| Compound | Symmetry | System | Method | Remark | Transition level above valence band (+1/0) [eV] |
|---|---|---|---|---|---|
| OsAlBa2O6 | Fm-3m | Ba_Al | ML-HSE06 hybrid DFT | further charges may be stable | 0.26 |